Output of a DFT surrogate for real and hypothetical materials

| Compound | Theory | Remark | n-type barrier height [eV] |
|---|---|---|---|
| NiSi(001)/RuAs2(010) interface | ML-r2SCAN+rVV10 with HSE06 band edges | this method failed a lab check | 0.04 |
| Pbcn W2C(010) on P-4m2 Si3Ge(112) [diamond structure (110)] | ML-r2SCAN+rVV10 with HSE06 band edges | this method failed a lab check | 0.49 |
| LaMg3(110)/CdTe(110) interface | ML-r2SCAN+rVV10 with HSE06 band edges | this method failed a lab check | -0.01 |
| Ir(110)/ZrS2(0001) interface | ML-r2SCAN+rVV10 with HSE06 band edges | this method failed a lab check | 0.26 |
| R-3m PtCoO2(01-12) on I4/mmm BaO2(001) | ML-r2SCAN+rVV10 with HSE06 band edges | this method failed a lab check | 2.55 |
| TbAs(100)/MgO(100) interface | ML-r2SCAN+rVV10 with HSE06 band edges | this method failed a lab check; 4f levels left out | 3.41 |
| Ag(111)/La2SiO5(010) interface | ML-r2SCAN+rVV10 with HSE06 band edges | this method failed a lab check | 2.79 |
| Fd-3m ZrW2(100) on R-3 CaSnO3(0001) | ML-r2SCAN+rVV10 with HSE06 band edges | this method failed a lab check | -0.14 |
| Sr(0001)/KAuO2(010) interface | ML-r2SCAN+rVV10 with HSE06 band edges | this method failed a lab check | 1.26 |
| TiAl3(001)/MgMoN2(10-12) interface | ML-r2SCAN+rVV10 with HSE06 band edges | this method failed a lab check | 1.07 |
| LaMg(111)/SrCuAs(10-12) interface | ML-r2SCAN+rVV10 with HSE06 band edges | this method failed a lab check | 0.41 |
| Au(100)/CaMg2Sb2(0001) interface | ML-r2SCAN+rVV10 with HSE06 band edges | this method failed a lab check | 0.79 |
| Rh2P(111)/AlInN2(100) [wurtzite (11-20)] interface | ML-r2SCAN+rVV10 with HSE06 band edges | this method failed a lab check | 0.96 |
| Ni3B(001)/Rb2Te(111) interface | ML-r2SCAN+rVV10 with HSE06 band edges | this method failed a lab check | 0.26 |
| Ba2Nb5O9(001)/NaBr(100) interface | ML-r2SCAN+rVV10 with HSE06 band edges | this method failed a lab check | 1.96 |
| Cu3Sn(001)/Ba2ZrO4(001) interface | ML-r2SCAN+rVV10 with HSE06 band edges | this method failed a lab check | 1.50 |
| Pbcn Mo2C(010) on Fm-3m SrSe(100) | ML-r2SCAN+rVV10 with HSE06 band edges | this method failed a lab check | 0.57 |
| Pm-3m MgAg(100) on R-3m CdCl2(0001), fit 2 | ML-r2SCAN+rVV10 with HSE06 band edges | this method failed a lab check | 0.20 |
| PtSn(10-11)/SrCN2(01-12) interface | ML-r2SCAN+rVV10 with HSE06 band edges | this method failed a lab check | 2.34 |
| HoMg(100)/Sr2TiO4(001) interface | ML-r2SCAN+rVV10 with HSE06 band edges | this method failed a lab check; 4f levels left out | -0.07 |
| Ti(0001)/AuI(001) interface | ML-r2SCAN+rVV10 with HSE06 band edges | this method failed a lab check | 1.63 |
| P-31m Ta2N(0001) on C2/m As2Te3(100) | ML-r2SCAN+rVV10 with HSE06 band edges | this method failed a lab check | 0.25 |
| Nb5Ge3(110)/WS2(0001) interface | ML-r2SCAN+rVV10 with HSE06 band edges | this method failed a lab check | 0.57 |
| Fm-3m Pt(111) on R3m Sb2TeSe2(0001) | ML-r2SCAN+rVV10 with HSE06 band edges | this method failed a lab check | 0.02 |